Estimates, from a fitted model

Columns: ML-estimated energy gap [eV]; ML-estimated tensile modulus [GPa]; ML-estimated static dielectric constant; ML-estimated average atomic volume [Å³]; ML-estimated modulus of compression [GPa]
Ru0.94Os0.06O2: 0.55 280 16.0 10.43 281
YbAlSnO4: 2.8 140 20.6 13.37 108
ReTeSe: 0.80 110 16.6 22.5 76
AgSbSeO: 1.2 67 99 18.51 70
Y3AlS6: 3.1 80 12.5 22.5 75
GaP0.71Sb0.29: 1.7 120 12.7 22.4 78
CeSr3P3: 1.0 73 21.2 27.7 50
Lu6CoO12: 2.3 190 16.8 12.44 166
Li2Ru0.85Bi0.15O3: 0.43 130 21.0 9.50 101
H1.88F0.12S: 4.6 11 5.4 14.25 9.2
FeBiPdO4: 1.2 100 20.1 13.13 88
Zn1.6Mg0.4PN3: 4.0 230 10.1 10.77 176
Ho2TcNiO6: 1.6 200 17.0 11.37 176
Cs2WCl4O2: 3.1 14 6.1 27.7 11.4
ZnSi2(SN)2: 4.0 130 8.5 15.41 88
Al6SbP4.95Pd0.05: 1.8 110 10.6 21.7 82
Rh(SiP)3 (space group P21): 1.7 210 18.4 16.42 127
K3Al6ClO10: 6.4 90 6.3 15.79 72
Na6LiPIr3S12: 1.7 47 9.7 20.2 40.9
BaIn2Si2O8 (space group P-3, no. 147): 4.4 100 9.9 14.09 88
Cl6NaRb2V: 2.6 28 6.4 26.3 21.6
Mg0.5Zn0.5H2SO5: 7.0 79 6.6 9.73 54
K0.25RbBi7.25Pb3.5Se15: 0.47 47 112 29.1 39.2
AgYSi0.3Ge0.7S4: 2.7 65 12.4 21.5 55